formula, symmetry, case, theory, remark, transition level above valence band (0/-1) [eV]
Sr2CaAl2P4, C2/m, Mg on Al's site, ML-DFT-HSE06, further charges may be stable, 0.0
PdSO3, P21/m, O vacancy, ML-r2SCAN+rVV10 with HSE06 band edges, further charges may be stable, 2.4
triclinic strontium bismuth vanadium oxide (Sr2BiV3O11), "P-1, triclinic", H(i), ML-r2SCAN with HSE06 band edges, further charges may be stable, 3.8
orthorhombic indium lanthanum oxide (In3LaO6), "Immm, orthorhombic", B(O), ML-r2SCAN with HSE06 band edges, further charges may be stable, 2.7
orthorhombic copper silver lead sulfide (Cu3AgPb2S6), "P222_1, orthorhombic", V(Cu), ML-r2SCAN with HSE06 band edges, further charges may be stable, 0.0
orthorhombic B5Lu3O12, "Pmna, orthorhombic", Be(Lu), ML-DFT-HSE06, further charges may be stable, 0.9
AlTl2GaSnSe2S4, C2, Ga vacancy, ML-DFT-HSE06, further charges may be stable, 0.7
rhombohedral SSe3Zn4, "R3m, rhombohedral", Pt(Zn), ML-DFT-HSE06, further charges may be stable, 1.6
monoclinic AsP3Sn2Zn2, "C2, monoclinic", Li(Zn), ML-r2SCAN with HSE06 band edges, further charges may be stable, 0.0
trigonal strontium niobium oxide (Sr5Nb4O15), "P-3m1, trigonal", W(Nb), ML-r2SCAN with HSE06 band edges, further charges may be stable, 4.1
monoclinic yttrium oxyorthosilicate (Y2SiO5), "P2_1/c, monoclinic", Zn(Y), ML-DFT-HSE06, further charges may be stable, 1.0
tetragonal cadmium zinc telluride (CdZnTe2), "P-4m2, tetragonal", Sb(Te), ML-r2SCAN+rVV10 with HSE06 band edges, further charges may be stable, 0.4